Estimates, from a fitted model

# ML-estimated formation enthalpy [eV atom⁻¹]; ML-estimated room-temperature thermal conductivity [W/mK]; ML-estimated Debye temperature θ_D [K]; ML-estimated bulk modulus [GPa]
LiSe2: -0.66 1.65 247 32.9
orthorhombic Br3CaRb (Cmcm): -2.3 0.81 159 17.2
K3WN3: -0.54 2.25 252 38.3
LiBrF2O2: -1.1 1.13 259 19.7
NaEuF4: -3.8 3.36 336 66
BaLiAsO4: -2.5 2.46 361 63
SrZr(PS4)2: -1.1 1.14 258 29.0
Br1.9I0.1O3: -0.09 1.48 186 18.5